Machine-learning estimates (not calculations).

When GaFe13SiSn2Pd2 [Cm] is calculated with ML-r2SCAN, the predicted energy gap is 0.00 eV.
When the Ba-Zn-Ag compound Ba5ZnAg [C2/c] is calculated with ML-r2SCAN, the predicted energy gap is 0.00 eV.